Cu4NiRu (P3); ML-r2SCAN; single-crystal elastic constant C33: 306 GPa
Y5Si3C (P63/mcm); ML-r2SCAN+rVV10; cohesive energy: 5.60 eV per atom
TaZn4 (P-3m1, no. 164); ML-r2SCAN; reflectance (λ = 650 nm): 50.5 %
Th3Fe6Cu7Si6Hg6 (P21/m, no. 11); ML-r2SCAN; λ at the reflectance dip: 526 nm
MgMnWO6 (Pm); ML-r2SCAN+U; vibrational contribution to the free energy at 50 K: 76.2 meV/atom
TiPd4Cu3 (Im-3m, no. 229); ML-r2SCAN; magnetization M: 0.000 Bohr magnetons per atom
RuSc5Zn6 (P2/m, no. 10); ML-r2SCAN; longitudinal wave velocity: 5.23 km s⁻¹
Ba10Y2In4AgSn4 (P-3m1); ML-r2SCAN; magnetization M: 0.002 Bohr magnetons per atom